Rough figures, taken from calculations and perturbed at random

Crystal; Space group; System; Functional; Remark; Result
diamond-cubic Ge; -; Sn on Ge's site next to interstitial Li; approximate HSE06; -; neutral binding energy -0.13 eV
diamond cubic Si; -; Cu at an interstitial site as a nearest neighbour of Ge occupying one Si site; approximate HSE06; -; binding energy for E_F pinned at the conduction band's bottom 0.3 eV
polar orthorhombic HfO2; -; Sr_Hf-Ti_Hf complex; approximate HSE06; the host may rearrange around Sr_Hf–Ti_Hf(0); ε(0/-2) − E_V 1.61 eV
β-Ga2O3; -; Zn-on-Ga substitution directly beside C on the O sublattice; approximate HSE06; "the host may rearrange around C_O–Zn_Ga(+5); C_O–Zn_Ga(+5) may not be converged"; +5/+3 ionization level above the VBM 1.89 eV
zinc-blende GaP; F-43m; complex of S occupying one P site and substitutional N on the P site at nearest-neighbour separation; approximate HSE06; the host may rearrange around N_P–S_P(-1); +1/-1 ionization level above the VBM 2.14 eV
Hf0.5Zr0.5O2 in hafnia's polar orthorhombic form, with Hf and Zr in alternate (001) planes; -; nearest-neighbour pair of La at a site normally held by Hf and F occupying one O site; approximate HSE06; -; binding energy of the -1 complex 0.48 eV
bixbyite In2O3; -; Mg_In-Zn_In complex; approximate HSE06; the host may rearrange around Mg_In–Zn_In(+1); transition level below conduction band (+1/0) 2.16 eV
rutile GeO2; -; Nb(Ge) diffusing via V(Ge) carrying total charge -3; approximate r2SCAN; -; migration barrier (along [0 0 1]) 4.76 eV
hexagonal La2O3; P-3m1; O at an interstitial site paired with one F atom in place of a host O atom at nearest-neighbour distance; approximate HSE06; "F_O–O_i(-1) has rearranged away from the named sites; the host may rearrange around F_O–O_i(-3)"; -1/-3 thermodynamic level (from VBM) 5.24 eV
α-Al2O3; R-3c; Ca occupying one Al site paired with Hf at a site normally held by Al at nearest-neighbour distance; approximate HSE06; -; pair binding energy for a Fermi level at mid-gap 0.61 eV
SiC; -; Zn in interstitial configuration with charge 0, 4H; approximate r2SCAN; -; activation energy for migration (within the (0 0 1) plane) 0.78 eV
zinc-blende InP; -; complex of C in place of one P atom and Si on the In site; approximate HSE06; -; energy released by the reaction C_P(-1) + Si_In(+1) → C_P–Si_In(0) 1.2 eV
wurtzite AlN; -; complex of Mg on the Al site and substitutional Zr on the Al sublattice; approximate HSE06; -; binding energy of the pair in charge state 0 0.6 eV
wurtzite GaN; P63mc; vacancy left by a missing Ga atom with a single As atom replacing N as its nearest neighbour; approximate HSE06; "As_N–v_Ga(0) can rearrange into a lower defect; As_N–v_Ga can rearrange into a lower defect"; binding energy when E_F lies at mid-gap 3.84 eV
alpha-quartz SiO2; P3221; C on Si's site next to interstitial Na; approximate HSE06; C_Si–Na_i can rearrange into a lower defect; binding energy of the +1 complex -0.05 eV
ZrO2; -; 0 state of Ar(i), monoclinic; approximate r2SCAN; -; kinetic barrier to long-range diffusion (within the (1 0 0) plane) 2.5 eV